Approximate values from a learned model for materials that may not exist:

We ran ML-r2SCAN on Be2Si2AsP3 (C2) and found that its formation energy is -0.41 eV/atom. We ran ML-r2SCAN with HSE06 band edges on O vacancy in Ba2CuBO3S (P4/nmm) (in the growth that favours it most) (remark: further charges may be stable) and found that its formation energy with Fermi level in mid gap is 3.02 eV. We ran ML-r2SCAN with HSE06 band edges on substitutional nitrogen on the oxygen site in LaCuO2 (R-3m, #166) (remark: further charges may be stable) and found that its transition level above valence band (+1/0) is 0.79 eV. We ran ML-r2SCAN+rVV10 on Nb(110)/1L WSi2N4 and found that its unrelaxed work of separation is 0.46 J/m². We ran ML-DD-r2SCANH with spin-orbit coupling on AuInSe2 (Cc, #9) and found that its estimated band gap is 2.15 eV. We ran ML-r2SCAN+rVV10 on Al18As14Se68 glass (remark: a learned potential made the glass) and found that its formation energy is -0.35 eV/atom. When Rb3PbSb2S6 (C2/m, #12) is calculated with ML-HSE06, the estimated band gap is 0.00 eV. When the SrZn13(110) surface (Fm-3c, #226) is calculated with ML-r2SCAN, the work function is 3.89 eV. When Cu2Al2Fe3Se (C2) is calculated with ML-r2SCAN+rVV10 (remark: without LO-TO splitting), the highest zone-center phonon frequency is 365 cm-1. We ran ML-r2SCAN on Ba3SrTaPd5 (I4_132, #214) and found that its phonon-limited resistivity at 300 K is 55 μΩ cm. We ran ML-r2SCAN+rVV10 on Al0.56Ti0.44O1.338N0.255 glass (remark: a learned potential made the glass) and found that its density is 3.59 g/cm³. We ran ML-r2SCAN+rVV10 with HSE06 band edges on F-43m TmNiSb(100) on Pm-3m CsAu(100) (remark: 4f levels left out) and found that its valence offset (film less substrate) is 1.12 eV. We ran an ML model of the study of a defect (r2SCAN+rVV10, against HSE06's band edges) on an interstitial fluorine atom in Ba3ScSb3 (P2_1/c, #14) (remark: further charges may be stable) and found that its defect's formation energy in mid-gap, under the growth that favours it is 0.71 eV. When monolayer Bi2Te3 on Ag(111) is calculated with ML-r2SCAN+rVV10, the unrelaxed work of separation is 0.80 J/m². We ran ML-r2SCAN on Al2GeTe4 (Fd-3m, #227) and found that its estimated band gap is 0.24 eV. We ran ML-r2SCAN+rVV10 with HSE06 band edges on Pnma YF3(010) on R-3m Sr2NI(0001), fit 2 and found that its valence offset (film less substrate) is -4.70 eV.